These calculated values have been blurred a little, so none is exact

approximate r2SCAN gives the Au interstitial carrying total charge +3 in HfO2 (monoclinic) a migration barrier (in all three dimensions) of 3.95 eV.
approximate HSE06 gives Ca on Al's site next to F on O's site in alpha-Al2O3 (R-3c) a fixed-charge binding energy for Ca_Al(-1) + F_O(+1) → Ca_Al–F_O(0) of 0.65 eV.
approximate HSE06 predicts that the first-neighbour pair formed by Ti on the Al sublattice and Ga at a site normally held by Al in wurtzite AlN has a thermodynamic +1/0 level above the valence band of 3.83 eV.
approximate HSE06 predicts that rhenium replacing a tungsten atom in 2H-WS2 (P63/mmc) (remark: the donor level of Re_W is probably too deep) has an energy of the +1/0 transition above the valence band top of 1.05 eV.
approximate HSE06 gives a nearest-neighbor pair of W at a Hf site and C at an O site in Hf0.5Zr0.5O2 in hafnia's polar orthorhombic form, with Hf and Zr in alternate (001) planes a fixed-charge binding energy (q = 0) of 3.18 eV.
approximate HSE06 gives Sb_As bound to a nearest-neighbour As vacancy in charge state -1 in AlAs (zinc-blende) an activation energy for migration (in all three dimensions) of 2.88 eV.
approximate HSE06 predicts that diffusing Na interstitials with charge +1 in cubic BN has an energy barrier for diffusion (excluding formation) (in all three dimensions) of 1.62 eV.
approximate HSE06 predicts that Cl on Te's site next to Cl on Te's site in ZnTe (F-43m) (remark: the host may rearrange around Cl_Te–Cl_Te(0)) has a E_B (neutral) of 1.85 eV.
approximate HSE06 predicts that S occupying one N site and the V_Ga defect side by side in wurtzite GaN (remark: S_N–v_Ga can rearrange into a lower defect) has a binding energy for E_F pinned at the conduction band's bottom of 2.93 eV.
approximate HSE06 gives a single H interstitial paired with the O monovacancy at nearest-neighbour distance in bixbyite In2O3 (remark: the atom fills the vacancy) a binding energy (positive if they attract) (Fermi level at the conduction band's bottom) of 0.27 eV.
approximate HSE06 predicts that F on O's site next to a vacancy of Si in Si2N2O (Cmc21) (remark: the host may rearrange around F_O–v_Si(+1); the host may rearrange around F_O–v_Si(0)) has an energy of the +1/0 transition above the valence band top of 2.14 eV.
approximate HSE06 predicts that B substituting for Ge beside B replacing a Ge atom in zinc-blende SiGe (F-43m) (an ordered alloy) has a binding energy, neutral complex from neutral partners of -0.65 eV.
approximate HSE06 gives an oxygen atom at an interstitial site in crystalline InGaZnO4, with Ga and Zn ordered in rows a +1/0 level relative to the VBM of 0.46 eV.
approximate r2SCAN gives the Ge_Zr–V_Zr complex in ZrN (Fm-3m) (rock-salt) an activation energy for migration (in all three dimensions) of 2.62 eV.
approximate HSE06 predicts that aluminum substituting for silicon paired with boron in place of one carbon atom in 4H-SiC has an energy of the -1/-2 transition above the valence band top of 2.46 eV.
approximate HSE06 predicts that an extra H atom between lattice sites next to Mg at a site normally held by Ga in zinc-blende GaP has a Fermi-level-dependent binding energy at the conduction band's bottom of -0.06 eV.
approximate r2SCAN gives Al migration by the interstitial mechanism in ZnS (F-43m) (zinc-blende, charge +3) (remark: In r2SCAN a form with the displaced host atom further from the guest, or the host further rearranged, lies up to 0.3 eV below the lowest compact form) a migration energy (in all three dimensions) of 1.5 eV.
approximate r2SCAN gives the Cl_O–V_O complex in the +3 charge state in Sc2O3 (bixbyite) a migration barrier (in all three dimensions) of 2.14 eV.
approximate HSE06 predicts that the 1NN complex of substitutional Mg on the Ti site with the Mg-on-Ti substitution in rutile TiO2 (remark: sensitive to the host's soft mode; the host may rearrange around Mg_Ti–Mg_Ti(0)) has a binding energy with pair and constituents neutral of 0.77 eV.
approximate HSE06 predicts that the first-neighbour pair formed by substitutional Al on the Si site and a single Si vacancy in diamond cubic Si has a binding energy (positive if they attract) (Fermi level at the valence band's top) of 1.58 eV.
approximate HSE06 predicts that one K atom in an interstitial position in the first coordination shell of Mg substituting for Si in quartz (SiO2) (P3221) (remark: the host may rearrange around Mg_Si–K_i(+1); Mg_Si–K_i(+1) may not be converged; the host may rearrange around Mg_Si(+1); a lower state of Mg_Si(+1) may be missing) has a binding energy (Fermi level at the valence band's top) of 0.59 eV.
approximate HSE06 predicts that substitutional P on the Ge sublattice next to a H interstitial in germanium has an energy gain upon P_Ge(+1) + H_i(-1) → P_Ge–H_i(0) of 0.55 eV.
approximate HSE06 gives C on Si's site next to Mg on Si's site in beta-Si3N4 (P63/m) (remark: the host may rearrange around C_Si–Mg_Si(+1)) a ε(+1/0) referenced to the valence band edge of 0.26 eV.
approximate r2SCAN predicts that migration of interstitial ruthenium in SrTiO3 (I4/mcm) (tetragonal, charge +4, unpaired electrons: 2) (remark: The search reached its limit of time before it had tried every likely hop, so a lower path is likelier than usual; The test that the top is a first-order saddle didn't settle) has a long-range migration barrier (in all three dimensions) of 1.24 eV.
approximate HSE06 gives As on C's site next to Be on C's site in diamond an energy gain upon As_C(+1) + Be_C(-2) → As_C–Be_C(-1) of 2.36 eV.
approximate HSE06 predicts that the Be-on-Ga substitution with the As vacancy as its nearest neighbour in In0.5Ga0.5As, with In and Ga in alternate (001) planes (the real alloy is mostly random) has a reaction energy gain for Be_Ga(-1) + v_As(+1) → Be_Ga–v_As(0) of 1 eV.
approximate HSE06 predicts that a Mg vacancy beside a F_O substitution in rock-salt MgO has a binding energy of the complex formed via F_O(+1) + v_Mg(-1) → F_O–v_Mg(0) of 0.83 eV.
approximate HSE06 gives a nearest-neighbor pair of an O vacancy and a vacancy on the O site in wurtzite BeO (remark: v_O–v_O(+4) may not be converged) a transition level for +4/+2 relative to the VBM of 2.64 eV.
approximate HSE06 predicts that a nearest-neighbor pair of N replacing an O atom and Be replacing a Ga atom in beta-Ga2O3 (C2/m) has a -1/-2 thermodynamic level (from VBM) of 3.44 eV.